| Compound | Method | Remark | Electron barrier from the first layer into the second [eV] |
|---|---|---|---|
| SrGeO3/K0.5Ag0.5Ta0.25Nb0.75O3 heterojunction, coherently strained to (001)-oriented BaTiO3 | an ML model of a dielectric-dependent hybrid + spin-orbit coupling | this method failed a lab check | 0.79 |
| β-(InxGa1−x)2O3 (x = 0.125)/β-Al1.25In0.5Ga0.25O3 heterojunction, coherently strained to (010)-oriented β-Al0.75Ga1.25O3 | an ML model of a dielectric-dependent hybrid + spin-orbit coupling | this method failed a lab check | 0.63 |
| β-Ga2O3/β-AlInxGa1−xO3 (x = 0.25) heterojunction, coherently strained to (001)-oriented β-Al1.25Ga0.75O3 | an ML model of a dielectric-dependent hybrid + spin-orbit coupling | this method failed a lab check | 0.53 |
| Ba0.5Pb0.5Hf0.25Sn0.75O3/BaTiO3 heterojunction, coherently strained to (001)-oriented KTaO3 | an ML model of a dielectric-dependent hybrid + spin-orbit coupling | this method failed a lab check | -0.91 |
| SrTiO3/YAlO3 heterojunction, coherently strained to (001)-oriented LaYO3 | an ML model of a dielectric-dependent hybrid + spin-orbit coupling | this method failed a lab check | 2.56 |
| PbZrO3/PbSnO3 heterojunction, coherently strained to (001)-oriented KNbO3 | an ML model of a dielectric-dependent hybrid + spin-orbit coupling | this method failed a lab check | -0.34 |
| Ba0.5Pb0.5Hf0.75Ti0.25O3/CaZrxTi1−xO3 (x = 0.75) heterojunction, coherently strained to (001)-oriented KTaO3 | an ML model of a dielectric-dependent hybrid + spin-orbit coupling | this method failed a lab check | 0.37 |
| Ba0.5Pb0.5Hf0.5Ti0.5O3/BaxSr1−xZrO3 (x = 0.5) heterojunction, coherently strained to (001)-oriented Ba0.5Sr0.5Zr0.75Sn0.25O3 | an ML model of a dielectric-dependent hybrid + spin-orbit coupling | this method failed a lab check | 1.07 |
| β-Al1.25In0.25Ga0.5O3/β-(InxGa1−x)2O3 (x = 0.25) heterojunction, coherently strained to (010)-oriented β-Al1.25In0.25Ga0.5O3 | an ML model of a dielectric-dependent hybrid + spin-orbit coupling | this method failed a lab check | -1.28 |
| SrSnxTi1−xO3 (x = 0.75)/PbTiO3 heterojunction, coherently strained to (001)-oriented BaTiO3 | an ML model of a dielectric-dependent hybrid + spin-orbit coupling | this method failed a lab check | -1.30 |
| NaNbO3/PbTiO3 heterojunction, coherently strained to (001)-oriented SrTiO3 | an ML model of a dielectric-dependent hybrid + spin-orbit coupling | this method failed a lab check | 0.19 |
| SrxPb1−xTiO3 (x = 0.5)/Ba0.5Sr0.5Sn0.75Ge0.25O3 heterojunction, coherently strained to (001)-oriented La0.5Y0.5Al0.5Lu0.5O3 | an ML model of a dielectric-dependent hybrid + spin-orbit coupling | this method failed a lab check | -0.63 |
| Ba0.5Pb0.5Hf0.25Sn0.75O3/LaScxIn1−xO3 (x = 0.25) heterojunction, coherently strained to (001)-oriented Ba0.5Pb0.5TiO3 | an ML model of a dielectric-dependent hybrid + spin-orbit coupling | this method failed a lab check | 1.44 |
| BiScO3/Sr0.5Pb0.5TiO3 on K0.5Na0.5TaO3(001) | an ML model of a dielectric-dependent hybrid + spin-orbit coupling | this method failed a lab check | -0.85 |
| β-(InxBi1−x)2O3 (x = 0.25)/β-(AlxGa1−x)2O3 (x = 0.125) heterojunction, coherently strained to (001)-oriented β-Ga2O3 | an ML model of a dielectric-dependent hybrid + spin-orbit coupling | this method failed a lab check | 0.77 |
| β-Al0.5In0.25Ga1.25O3/β-AlxIn1−xGaO3 (x = 0.5) heterojunction, coherently strained to (001)-oriented β-AlIn0.25Ga0.75O3 | an ML model of a dielectric-dependent hybrid + spin-orbit coupling | this method failed a lab check | -0.24 |
| BaxCa1−xSnO3 (x = 0.5)/SrHfO3 heterojunction, coherently strained to (001)-oriented SmScO3 | an ML model of a dielectric-dependent hybrid + spin-orbit coupling | this method failed a lab check | 2.48 |
| β-Al0.75In0.5Ga0.75O3/β-(AlxGa1−x)2O3 (x = 0.125) heterojunction, coherently strained to (010)-oriented β-AlGaO3 | an ML model of a dielectric-dependent hybrid + spin-orbit coupling | this method failed a lab check | 0.41 |
| KTaxSb1−xO3 (x = 0.75)/NaNbO3 heterojunction, coherently strained to (001)-oriented KTaO3 | an ML model of a dielectric-dependent hybrid + spin-orbit coupling | this method failed a lab check | -0.53 |
| KTaO3/Ba0.5Pb0.5Sn0.25Ti0.75O3 heterojunction, coherently strained to (001)-oriented Ca0.5Pb0.5HfO3 | an ML model of a dielectric-dependent hybrid + spin-orbit coupling | this method failed a lab check | -0.27 |
| Na0.5Ag0.5NbO3/La0.5Y0.5ScO3 on PrLuO3(001) | an ML model of a dielectric-dependent hybrid + spin-orbit coupling | this method failed a lab check | 3.00 |
| β-(AlxIn1−x)2O3 (x = 0.75)/β-(AlxGa1−x)2O3 (x = 0.375) heterojunction, coherently strained to (010)-oriented β-Al0.25In0.25Ga1.5O3 | an ML model of a dielectric-dependent hybrid + spin-orbit coupling | this method failed a lab check | -0.08 |
| β-(AlxGa1−x)2O3 (x = 0.375)/β-(AlxGa1−x)2O3 (x = 0.75) heterojunction, coherently strained to (010)-oriented β-Al0.5Ga1.5O3 | an ML model of a dielectric-dependent hybrid + spin-orbit coupling | this method failed a lab check | 0.72 |
| SrxCa1−xTiO3 (x = 0.5)/CaTiO3 heterojunction, coherently strained to (001)-oriented BaTiO3 | an ML model of a dielectric-dependent hybrid + spin-orbit coupling | this method failed a lab check | 0.03 |